Ca<sub>2</sub>La<sub>3</sub>Mg<sub>10</sub>Ag<sub>5</sub> in R-3c / ML-r²SCAN / lowest plasmon frequency 10.3 eV
BiScTe<sub>3</sub> in R3c / ML-r²SCAN / F<sub>vib</sub>(100 K) 9.6 meV atom⁻¹